Predictions of a model fitted to DFT for materials that may not exist (not simulated directly)

* Co$_{2}$(PO$_{4}$)Br in P2$_{1}$/m: ML-r2SCAN+U vibrational free energy (1000 K) -223 meV/atom
* Sr$_{5}$IrAg$_{2}$ in C2/c: ML-DFT-r2SCAN resistivity times mean free path along best axis 35 ×10⁻¹⁶ Ω m²
* MnHf3S8 in R-3m: ML-DFT-HSE06 predicted least direct gap 1.0 eV
* U$_{4}$In$_{2}$Ge$_{2}$Te$_{11}$S$_{5}$ in P2/c: ML-r2SCAN+rVV10 predicted band gap with spin-orbit coupling 0.0 eV
* In2Si12Ni6Pt in R-3: ML-DFT-r2SCAN vibrational free energy (100 K) 44 meV/atom
* Ca13Zr2 in P-1: ML-DFT-r2SCAN (remark: probably metallic, and in good metals electrons carry most of the heat) minimum lattice thermal conductivity 0.42 W/(m K)
* NaIrF$_{5}$ in C2/c, 300 K: ML-DFT-r2SCAN isochoric heat capacity 2.4 MJ/(m³ K)
* Ag$_{2}$Al$_{2}$OSe$_{3}$ in C2: ML-DFT-r2SCAN r2SCAN gap without the coupling 1.6 eV
* Zr2Pt3Sn2 in C2/m: ML-DFT-r2SCAN (remark: probably metallic, and in good metals electrons carry most of the heat) minimum lattice thermal conductivity 0.64 W/(m K)
* orthorhombic BaNiO2 in Pnma, No. 62: ML-DFT-r2SCAN volume 16 Å³ per atom
* Rb$_{2}$CuF$_{6}$ in I$\bar{4}$m2: ML-DFT-HSE06 volume 17 Å³ per atom
* Hf$_{12}$VGe$_{3}$Se$_{24}$ in R$\bar{3}$: ML-DFT-r2SCAN elastic constant (C33) 73 GPa